Estimates, from a fitted model

ML-estimated transverse sound velocity [km/s]
Cs3ErI6 = 1.12
Mg6Sc2Ga4Ir6O27 = 3.14
Zn3Au2 [P-3m1, no. 164] = 1.49
NbIrSb = 2.26
Sc3S = 3.55
Sr2MgSb2 = 2.20
Zr9Co2Ge4 = 3.09
YSbS = 2.71
Cu2Ga0.03Si0.97Se3 = 2.22
Ca2.9Gd1.1Bi3 = 1.97
PCu2Si [Fm-3m] = 2.98
Na2Zn3GeP4 = 2.79
TiCoGa [F-43m] = 3.17
EuAgSe2 = 1.70
OsS = 2.64
Ti2CSe [P63/mmc] = 4.36
Mn1.7Co0.3C = 3.83
CsHoMgTe3 = 1.55
Hf2CuSn3 = 2.33
LuNi0.84Co0.16Sb = 2.57
Ti3AlP2 = 4.59